ML-r2SCAN predicts that Ba$_{4}$Zn (100) [P2/m, no. 10] has an adsorption energy E$_{ads}$ of H at the r2SCAN level of -0.71 eV.